Machine-learning estimates, not calculations

The F interstitial as a nearest neighbour of one Cu atom in an interstitial position in baddeleyite-type HfO2 was studied in ML-estimated HSE06, where its energy released by the reaction Cu_i(+1) + F_i(-1) → Cu_i–F_i(0) equals 0.64 eV.